ML-r2SCAN+U gives TiV2O6 (#8) a hole mass of 8.7 m₀.